Estimated by a model fitted to DFT

Formula	Method	Interface separation energy [J m-2]
trigonal Sb2Te(0001) on a cubic ThGe(100) substrate	ML-predicted r²SCAN+rVV10	0.82